Machine-learning estimates, not calculations

monoclinic Ag2SiS3 (001) on top of tetragonal MgSb2O6 (100); surrogate r²SCAN+rVV10; work of separation W_sep: 0.54 J/m2